Task: estimate the ML-r2SCAN meta-GGA result for Ge1 Mg3 N8 Re2 in Fmmm, #69.
Answer: isotope-pure κph at T = 300 K, averaged over directions (BTE, r2SCAN) 16.2 W/mK

Task: estimate the ML-r2SCAN meta-GGA result for Cd2Ga2TeP2S in R3 (temperature: 300).
Answer: isotope-pure κph at T = 300 K, averaged over directions (BTE, r2SCAN) 8.1 W/mK

Q: What does ML-r2SCAN+U give for caesium nickel chloride in R-3m, #166 (at T = 300 K)?
A: The isotopically pure lattice thermal conductivity is 1.23 W/mK.

Q: What does ML-r2SCAN+rVV10 give for Ga4Sb3As in I-42m?
A: The isotope-pure κph at T = 300 K, averaged over directions (BTE, r2SCAN) is 23.1 W/mK.

Task: estimate the ML-r2SCAN meta-GGA result for Pt2In2O7 in Fd-3m (at 300 K).
Answer: isotopically pure lattice thermal conductivity 16.0 W/mK

Task: estimate the ML-r2SCAN meta-GGA result for Br5 Mg1 Y1 in P2_13, #198 (at T = 300 K).
Answer: isotopically pure lattice thermal conductivity 0.44 W/mK

Q: What does ML-r2SCAN+rVV10 give for Cd2 Hg1 Mg3 Sb12 in C2, #5 (temperature: 300)?
A: The isotope-pure κph at T = 300 K, averaged over directions (BTE, r2SCAN) is 0.99 W/mK.

Task: estimate the ML-r2SCAN+rVV10 result for Al1 As4 Cd1 Ga1 Si1 in Pc, #7.
Answer: isotope-pure κph at T = 300 K, averaged over directions (BTE, r2SCAN) 12.4 W/mK

Q: What does ML-r2SCAN meta-GGA give for dicalcium stannate in I4/mmm, #139 (at T = 300 K)?
A: The isotopically pure lattice thermal conductivity is 3.3 W/mK.

Task: estimate the ML-r2SCAN meta-GGA result for Fe1 O8 P2 Tl1 in C2/c, #15.
Answer: isotope-pure κph at T = 300 K, averaged over directions (BTE, r2SCAN) 2.26 W/mK

Task: estimate the ML-r2SCAN meta-GGA result for As4 Be1 Hg1 Si2 in I-4, #82.
Answer: isotope-pure κph at T = 300 K, averaged over directions (BTE, r2SCAN) 8.7 W/mK

Task: estimate the ML-r2SCAN+rVV10 result for iron dioxide in C2/c, #15.
Answer: isotope-pure κph at T = 300 K, averaged over directions (BTE, r2SCAN) 15.9 W/mK

Task: estimate the ML-r2SCAN meta-GGA result for Cs6ScGa3Se9 in Cmcm (at 300 K).
Answer: isotopically pure lattice thermal conductivity 0.38 W/mK

Task: estimate the ML-r2SCAN+rVV10 result for As1 Br4 Ca2 Cl4 K1 in P-3m1, #164 (at T = 300 K).
Answer: isotopically pure lattice thermal conductivity 0.71 W/mK

Q: What does ML-r2SCAN+U give for Tb2CoTiO6 in P21/c (at 300 K)?
A: The isotopically pure lattice thermal conductivity is 4.8 W/mK.

Task: estimate the ML-r2SCAN+rVV10 result for Cd5 Se4 Te1 in I-4m2, #119.
Answer: isotope-pure κph at T = 300 K, averaged over directions (BTE, r2SCAN) 3.19 W/mK

Q: What does ML-r2SCAN meta-GGA give for Al1 B1 Cs2 O8 Ti2 in I-42d, #122 (at T = 300 K)?
A: The isotopically pure lattice thermal conductivity is 2.00 W/mK.

Task: estimate the ML-r2SCAN meta-GGA result for Hg3 Mg8 S12 Sr1 in P1, #1.
Answer: isotope-pure κph at T = 300 K, averaged over directions (BTE, r2SCAN) 1.59 W/mK

Q: What does ML-r2SCAN+rVV10 give for Br4 Cl2 Hg3 in P2_1, #4 (at T = 300 K)?
A: The isotopically pure lattice thermal conductivity is 0.310 W/mK.

Q: What does ML-r2SCAN meta-GGA give for As4 Ba1 Mo4 O24 Ra1 in P2_1/c, #14 (at T = 300 K)?
A: The isotopically pure lattice thermal conductivity is 0.95 W/mK.

Task: estimate the ML-r2SCAN meta-GGA result for calcium chromite in I4_1/a, #88 (at T = 300 K).
Answer: isotopically pure lattice thermal conductivity 18.4 W/mK

Q: What does ML-r2SCAN+rVV10 give for Ba2Ni2Ge3Se10 in C2/m (temperature: 300)?
A: The isotope-pure κph at T = 300 K, averaged over directions (BTE, r2SCAN) is 0.74 W/mK.

Q: What does ML-r2SCAN meta-GGA give for SrCa3Ti2O8 in Pc?
A: The isotope-pure κph at T = 300 K, averaged over directions (BTE, r2SCAN) is 2.03 W/mK.

Q: What does ML-r2SCAN+rVV10 give for Mo6 Nb2 O29 Zr3 in P2_1, #4?
A: The isotope-pure κph at T = 300 K, averaged over directions (BTE, r2SCAN) is 1.06 W/mK.

Task: estimate the ML-r2SCAN meta-GGA result for Al8 Na7 Si1 Te17 in C2, #5 (temperature: 300).
Answer: isotope-pure κph at T = 300 K, averaged over directions (BTE, r2SCAN) 0.41 W/mK

Q: What does ML-r2SCAN meta-GGA give for zinc(II) fluoride in P3_121, #152 (at T = 300 K)?
A: The isotopically pure lattice thermal conductivity is 1.99 W/mK.

Task: estimate the ML-r2SCAN+rVV10 result for Al5 As7 In1 K2 Rb1 in Pnma, #62.
Answer: isotope-pure κph at T = 300 K, averaged over directions (BTE, r2SCAN) 2.26 W/mK

Task: estimate the ML-r2SCAN+rVV10 result for Pb2 Se6 Tl3 U1 in C2/m, #12.
Answer: isotope-pure κph at T = 300 K, averaged over directions (BTE, r2SCAN) 0.67 W/mK

Task: estimate the ML-r2SCAN+U result for CaMnRuO6 in P312 (at 300 K).
Answer: isotopically pure lattice thermal conductivity 5.6 W/mK

Task: estimate the ML-r2SCAN+U+rVV10 result for Rb2CoCl4 in Pnma (at 300 K).
Answer: isotopically pure lattice thermal conductivity 0.40 W/mK

Task: estimate the ML-r2SCAN meta-GGA result for Na1 O6 Te2 Y1 in Pna2_1, #33.
Answer: isotope-pure κph at T = 300 K, averaged over directions (BTE, r2SCAN) 1.07 W/mK

Q: What does ML-r2SCAN meta-GGA give for Ca2 O24 Sn3 Sr1 V6 in C2, #5 (at T = 300 K)?
A: The isotopically pure lattice thermal conductivity is 1.34 W/mK.